These calculated values have been blurred a little, so none is exact.

Property: CBO (HgCdTe2 − Te3SeO8); system: tetragonal HgCdTe2(100) [zincblende (110)] on triclinic Te3SeO8(001); approximate r²SCAN+rVV10 with HSE06 band edges value: -1.0 eV.
Checked the approximate HSE06 (-1/0) charge transition level above the VBM for the point defect Li_Mg in rock-salt MgO and got -0.40 eV.
Here the binding energy of the complex (> 0 is attractive) for v_O^0 + v_Si^0 -> (v_O-v_Si)^0 for the v_O–v_Si pair in alpha-quartz O2Si is given by approximate HSE06 as 5.39 eV.
Here the substitutional impurity energy in the first atomic plane of silicon, referenced to the principal interfacial site for Sn_Ge or Sn_Si at the Si0.5Ge0.5/Si(001) interface (1.69×10¹⁴ per cm²) (remark: the alloy is an ordered stand-in) is given by approximate HSE06 as 0.01 eV.
Applied to C on Si's site next to a vacancy of Ge in zinc-blende SiGe (F-43m, an ordered alloy) (remark: C_Si–v_Ge(0) can rearrange into a lower defect; C_Si(0) can rearrange into a lower defect; v_Ge(0) can rearrange into a lower defect), approximate HSE06 gives the binding energy of the complex (> 0 is attractive) for Fermi energy at the valence band edge as about 0.49 eV.
For Mo migration by the vacancy mechanism in W (Im-3m, bcc, on W's site, paired with a vacancy of W), approximate r²SCAN gives the solute-vacancy binding energy (positive = attractive) as about 0.05 eV.
When Te solute in hcp Co at 550 K is treated with approximate r²SCAN, the ΔE_seg (deepest site) is -0.87 eV.
The table lists the approximate HSE06 segregation energy from bulk Si for C_Ge or C_Si at the Si0.75Ge0.25/Si(110) interface (1.19×10¹⁴ per cm²) (remark: the alloy is an ordered stand-in) as -0.07 eV.
As for monolayer WSi2N4 stacked on monolayer antimonene (remark: this method failed a lab check: barrier for holes), the VBO (antimonene − WSi2N4) with approximate r²SCAN+rVV10 with HSE06 band edges comes out at about 1.1 eV.
Estimated VBO (NaLuS2 − MoSe2) for rhombohedral NaLuS2(0001) on hexagonal MoSe2(0001) (approximate r²SCAN+rVV10 with HSE06 band edges): about 0.90 eV.
Within approximate HSE06, the energy at the Ge site in the second atomic layer of Si0.75Ge0.25 relative to the main interface site for Mg_Ge or Mg_Si at the Si0.75Ge0.25/Si(001) interface (1.69×10¹⁴ per cm²) (remark: the alloy is an ordered stand-in) comes to about 0.09 eV.
